Approximate values from a learned model for possibly hypothetical materials

Calculations on the (0001) surface of KHf2SbS6 (space group P-31m) with ML-r2SCAN+rVV10 yield a surface energy of 0.24 J/m2.
With ML-HSE06+SOC, we obtain for In₀.₀₆₂₅Al₀.₅₆₂₅Ga₀.₃₇₅N/Ga₀.₈₇₅In₀.₁₂₅N (substrate: Al₀.₁₈₇₅Ga₀.₈₁₂₅N(0001)) (remark: this method failed a lab check) an electron barrier from the first layer into the second of -0.81 eV.
Calculations on the Hf₃Al₃C₅(0001) [P6₃/mmc]/AlGaN₂(010) [Pmc2₁] [wurtzite (10-10)] interface with ML-r2SCAN+rVV10 (remark: this method failed a lab check) yield a work of separation of 2.65 J/m².
Calculations on Sr₄AsPCl₂ (space group P1̄) with ML-r2SCAN+rVV10 yield a hole mass of 2.77 m_e.
With ML-r2SCAN meta-GGA, we obtain for Hg and Ge on each other's sites in Si₆Hg₄Ge₂₅ (space group I4̄3m) (charge: 0) an energy to exchange two nearby atoms of 1.17 eV.
With ML-r2SCAN+rVV10, we obtain for the TiAlN₂(001) [P4/mmm] [rock salt (100)]/Ti₂AlC(0001) [P6₃/mmc] interface (remark: this method failed a lab check) a work of separation of 3.10 J/m².
Calculations on Zn₉Ga₄Cu₂Au₂(110) surface (space group P1̄) with ML-r2SCAN meta-GGA yield a work function of 4.38 eV.
With ML-r2SCAN+U, we obtain for AmMo(PO₄)₂ (space group P2₁) a hole mass of 22.1 m_e.
With ML-r2SCAN meta-GGA, we obtain for CaCuPb₂O₆ (space group Cmmm) a shear modulus of 47.6 GPa.
Calculations on Sc6Te5PdAu3 (space group P4/mmm) with ML-r2SCAN meta-GGA yield an energy of formation of -1.07 eV/atom.
Calculations on Na₂Ca(PO₄)F (space group C2/c) with ML-r2SCAN meta-GGA yield an energy of formation of -2.91 eV/atom.
With ML-r2SCAN meta-GGA, we obtain for Hf₃Ni₁₂Zn (space group P4/mmm) a bulk modulus of 197 GPa.
With ML-r2SCAN+rVV10 with HSE06 band edges, we obtain for LaAlO₃(0001) [R3̄c] on top of IrAs₃(110) [Im3̄] a valence offset (film less substrate) of -3.99 eV.
With ML-HSE06 hybrid DFT, we obtain for Na₃HfTeAsSe₈ (space group Cc) an estimated band gap of 1.58 eV.
Calculations on Ge₃Ir₂Os₄Ru₆ (space group R3) with ML-r2SCAN meta-GGA yield an estimated band gap of 0.00 eV.
With ML-HSE06+SOC, we obtain for Al0.9375Ga0.0625Sb/In0.1875Al0.375Ga0.4375Sb on In0.1875Ga0.8125Sb(110) (remark: this method failed a lab check) a hole barrier from the first layer into the second of -0.29 eV.
With an ML model of a dielectric-dependent hybrid+SOC, we obtain for Pb₀.₅Ca₀.₅TiO₃/Ba₀.₅Pb₀.₅Sn₀.₂₅Ti₀.₇₅O₃ (substrate: SrTiO₃(001)) (remark: this method failed a lab check) a hole barrier from the first layer into the second of 0.53 eV.
With ML-r2SCAN+rVV10, we obtain for Ag₂MgSiSe₄(100) surface (space group Pc) an ionization energy of 5.94 eV.
With ML-r2SCAN+U, we obtain for Y2NiMoO6 (space group P21/c) a hole mass of 6.5 m_e.
With ML-r2SCAN+rVV10, we obtain for La₅Tl₂SiSe₆ (space group C2/m) a bulk modulus of 45.7 GPa.
Calculations on GaSb₀.₄₃₇₅As₀.₅₆₂₅/Al₀.₁₂₅Ga₀.₈₇₅As₀.₁₈₇₅Sb₀.₈₁₂₅ (substrate: GaAs(001)) with ML-HSE06+SOC (remark: this method failed a lab check) yield an electron barrier from the first layer into the second of 0.05 eV.
Calculations on HfSn on Ge(111) with ML-r2SCAN meta-GGA yield an interface energy of 0.23 J/m².
Calculations on S vacancy (V_S) diffusion in InSnTaS₆ (space group P312) (ion charge: -2, path: the easiest) with ML-r2SCAN on a learned potential's paths yield a migration barrier of 0.98 eV.
With ML-r2SCAN meta-GGA, we obtain for amorphous Se57P24Ge19 oxide (remark: a learned potential made the glass) a static dielectric constant of 8.2.